Learned estimates of DFT results for materials that may not exist (not first-principles results).

rhombohedral CaLaBiHfO₆ (R3)
functional: ML-HSE
ion-clamped dielectric constant: 4.51

hexagonal Y₆In₆Ge₄Ru₉Rh₉ (P-62m)
functional: ML-r²SCAN
bulk modulus B: 162 GPa